Learned estimates of DFT results for real and hypothetical materials:

formula, symmetry, case, theory, remark, result
K2SnF6, P-3m1, -, ML-r2SCAN and HSE06, -, static εr 7.1
monoclinic sodium magnesium phosphate, Cc, -, ML-r2SCAN meta-GGA, without LO-TO splitting, top zone-centre optical mode 1143 cm^-1
Cs3AtO4, Imm2, "O migration by the vacancy mechanism, charge: -2, path: the easiest", ML-r2SCAN on a learned potential's paths, -, activation energy for migration 0.67 eV
monoclinic Mg7Zn4Cd4HgTe16, Cc, -, ML-r2SCAN+D4, -, elastic shear modulus 15.0 GPa
"β-Al0.25In0.25Ga1.5O3/β-(AlxIn1−x)2O3 (x = 0.75) heterostructure, coherently strained to (010)-oriented β-Al1.5Ga0.5O3", -, -, an ML model of a dielectric-dependent hybrid + spin-orbit coupling, this method failed a lab check, valence band step from the second layer to the first layer 0.27 eV
Al3Sc(111) on Hf-ended SrHfO3(101) (orthorhombic perovskite structure), -, -, ML-r2SCAN+rVV10 with HSE06 band edges, -, n-SBH 2.01 eV
rhombohedral lutetium bismuth sulfide (LuBiS3), R3c, -, ML-r2SCAN+rVV10, -, compression modulus 65 GPa
GaMnVO6, P312, -, ML-r2SCAN+U and HSE06, -, optical dielectric constant 6.98
Pm-3m SrTiO3(100) on R-3m RbTbSe2(10-14), -, -, ML-r2SCAN+rVV10 with HSE06 band edges, 4f levels left out, valence band step from the substrate to the film -2.36 eV
AuCu on Ge(110), -, -, ML-r2SCAN with HSE06 band edges, this method failed a lab check, n-SBH 0.62 eV
BiBr, C2/m, (20-1) surface, ML-r2SCAN+rVV10, -, VBM depth below vacuum 5.69 eV
AuSn/AlN(10-10), -, -, ML-r2SCAN with HSE06 band edges, this method failed a lab check, n-SBH 2.72 eV